Estimated by a model fitted to DFT

formula & theory & remark & result \\
\hline
tetragonal Mn$_{3}$Ga(001) on orthorhombic ZrSi$_{2}$(001) & ML-predicted r2SCAN+rVV10 & - & work per unit area to separate the interface into two free surfaces 3.21 J/m² \\
Im-3m W(100) on R-3c AlF3(01-12) & ML-predicted r2SCAN+rVV10 & this method failed a lab check: work of separation & work per unit area to separate the interface into two free surfaces 0.89 J/m² \\
Sc(0001)–baddeleyite-type HfO$_{2}$(−111) interface & ML-predicted r2SCAN+rVV10 & this method failed a lab check: a work of adhesion's change between two substrates & reversible work per unit area to separate the interface into two free surfaces 2.24 J/m² \\
tetragonal InGaAs$_{2}$(001) [zincblende (100)] on cubic CdS(100) & ML-predicted r2SCAN+rVV10 & - & work per unit area to separate the interface into two free surfaces 1.74 J/m² \\
Pnma PdGe(101) on Fd-3m Ti2C(100) & ML-predicted r2SCAN+rVV10 & - & work per unit area to separate the interface into two free surfaces 2.7 J/m² \\
cubic Yb(111) on rhombohedral YOF(01-12) & ML-predicted r2SCAN+rVV10 & this method failed a lab check: work of separation & work per unit area to separate the interface into two free surfaces 1.19 J/m² \\
hexagonal Ti$_{2}$GaN(0001) on tetragonal Nb$_{5}$Ge$_{3}$(110) & ML-predicted r2SCAN+rVV10 & - & work per unit area to separate the interface into two free surfaces 4.76 J/m² \\
I4/m Ba2CaWO6(101) on P63/mmc MoTe2(0001) & ML-predicted r2SCAN+rVV10 & - & work per unit area to separate the interface into two free surfaces 0.41 J/m² \\
cubic Mo$_{3}$Si(110) on hexagonal NbN(10-10) & ML-predicted r2SCAN+rVV10 & - & work per unit area to separate the interface into two free surfaces 3.4 J/m² \\